Values estimated by a neural network for materials that may not exist (not first-principles results)

InGaAs (In content 56.25%)–InAlAs (In content 56.25%) heterointerface (substrate: GaSb(001))
functional: ML-HSE06 + spin-orbit coupling
remark: this method failed a lab check
electron barrier from the first layer into the second: 0.48 eV

AgNbO3/Ba0.5Sr0.5ZrO3 on SrTiO3(001)
functional: an ML model of a dielectric-dependent hybrid + spin-orbit coupling
remark: this method failed a lab check
hole barrier from the first layer into the second: 1.19 eV

Gd2SiO5 (P21/c)
functional: ML-PBEsol
static dielectric constant: 15.4

Ca2Zn2SnAs4 (C2/m)
functional: ML-r²SCAN+rVV10
bulk modulus: 56 GPa

RaSrMgAs2 (Cmc21)
functional: ML-r²SCAN+rVV10
mean lattice thermal conductivity with one isotope of each element at 300 K by the Boltzmann equation in r2SCAN: 2.11 W/(m K)

GeSn (Sn content 12.5%)–SiGe (Ge content 90.625%) heterointerface (substrate: Si0.25Ge0.75(001))
functional: ML-HSE06 + spin-orbit coupling
remark: this method failed a lab check
electron barrier from the first layer into the second: 0.13 eV

Pnma CoB(210) on C2/m TaTe2(20-1)
functional: ML-r²SCAN+rVV10
remark: this method failed a lab check
work of separation: 0.98 J/m²

amorphous (In2O3)0.198(SnO2)0.371(ZnO)0.287(TiO2)0.144
functional: ML-r²SCAN+rVV10
remark: a learned potential made the glass
formation energy: -1.94 eV/atom

amorphous Ta54Si46 oxynitride with 40% N
functional: ML-r2SCAN
remark: a learned potential made the glass
formation energy: -2.07 eV/atom

R3c BaB2O4(11-20)/R3m NaBrO3(11-20) heterointerface
functional: ML-r²SCAN+rVV10 with HSE06 band edges
valence offset (film less substrate): 0.22 eV

Nd2MgIn2Fe (R-3m), migration of the In vacancy, path: the easiest
functional: ML-r²SCAN on a learned potential's paths
migration barrier: 1.11 eV

MgSnP2 (P-4m2), P-on-Mg antisite defect (P_Mg)
functional: ML-HSE06
remark: further charges may be stable
transition level above valence band (0/-1): 1.57 eV

Mg15CrS16 (Im-3m)
functional: ML-r²SCANh
formation energy: -1.65 eV per atom

La3Ni2Ir2Sb4 (Pmmn)
functional: ML-HSE06
predicted band gap: 0.00 eV

K0.5Na0.5Nb0.5Sb0.5O3–BaTiO3 heterointerface (substrate: KNbO3(001))
functional: an ML model of a dielectric-dependent hybrid + spin-orbit coupling
remark: this method failed a lab check
electron barrier from the first layer into the second: -0.72 eV

Ba2ZnO3 (C2/c), Li on Zn's site
functional: ML-r²SCAN with HSE06 band edges
remark: further charges may be stable
transition level above valence band (0/-1): 0.75 eV

Ba2TeF2 (I4/mmm), 300 K
functional: ML-r²SCAN+rVV10
isotopically pure lattice thermal conductivity: 4.1 W/(m K)

LaAl0.75Lu0.25O3–K0.5Na0.5NbO3 heterointerface (substrate: PrScO3(001))
functional: an ML model of a dielectric-dependent hybrid + spin-orbit coupling
remark: this method failed a lab check
hole barrier from the first layer into the second: 0.02 eV

amorphous Al42Si34K18Sr6 oxide
functional: ML-r2SCAN
remark: a learned potential made the glass
static dielectric constant: 6.49

monolayer ZrS2 on ZrSiTe
functional: ML-r²SCAN+rVV10 with HSE06 band edges
remark: this method failed a lab check
electron barrier: 0.29 eV

Mg2MnPdBi2 (I-42d)
functional: ML-r2SCAN
remark: without LO-TO splitting
highest zone-center phonon frequency: 218 cm⁻¹

YTb2TaO7 (Imma)
functional: ML-r2SCAN
remark: 4f levels left out
predicted band gap: 3.67 eV

P6/mmm HfB2(10-11) on Pmmn RuB2(110)
functional: ML-r²SCAN+rVV10
remark: this method failed a lab check
work of separation: 3.76 J/m²

Sn3O2 (P2)
functional: ML-r²SCAN+rVV10
bulk modulus: 39.0 GPa

YGeAsO6 (P-31c)
functional: ML-r²SCAN+U
electronic permittivity: 3.66

Ti41Ga23Ag7Ge29 glass (at.%)
functional: ML-r²SCAN+rVV10
remark: a learned potential made the glass
density: 6.17 g/cm³

VH2/SiGe(110) contact
functional: ML-r²SCAN with HSE06 band edges
remark: this method failed a lab check
electron barrier: 0.56 eV

a-Al2O3/crystalline CaW interface
functional: ML-r2SCAN
remark: a learned potential made the glass; this method failed a lab check
effective work function: 3.25 eV

a-Ta0.6Nd0.4O2.1/4H-SiC interface
functional: ML-r²SCAN with hybrid band edges
remark: a learned potential made the glass; this method failed a lab check; 4f levels left out
electron barrier: 0.35 eV

amorphous In2O3–Ga2O3–SnO2 (54.7 mol% In2O3, 16.2 mol% Ga2O3, 29.1 mol% SnO2)
functional: ML-r²SCAN+rVV10
remark: a learned potential made the glass
density: 6.58 g/cm³

BeCN2 (I-42d), Li on Be's site
functional: ML-HSE06
remark: further charges may be stable
transition level above valence band (0/-1): 0.69 eV

ScZr6N9 (R-3)
functional: ML-r2SCAN
formation energy: -1.82 eV per atom